Estimates for ideal, clean interfaces

{"compound": "cubic Ni₃Ge(111)/hexagonal ZrB₂(0001)", "method": "ML-predicted r2SCAN+rVV10", "work of separation [J m⁻²]": 4.7}